Estimated by a model fitted to DFT

* In0.5Ga0.5As, with In and Ga in alternate (001) planes (the real alloy is mostly random), B_Ga-W_Ga complex: ML-HSE06 binding energy (positive if they attract) (Fermi level at the conduction band's bottom) -0.01 eV
* β-Ga2O3, complex of the Na interstitial and N occupying one O site at nearest-neighbour separation: ML-HSE06 binding energy for all-neutral constituents 2.24 eV
* wurtzite GaN, Mn on the Ga sublattice next to a single S atom replacing N: ML-predicted HSE06 pair binding energy (Mn_Ga(0) + S_N(+1) → Mn_Ga–S_N(+1)) 0.48 eV
* diamond cubic Si (Fd-3m), Cd on Si's site next to interstitial Ni: ML-estimated HSE06 binding energy when E_F lies at the conduction band's bottom 0.36 eV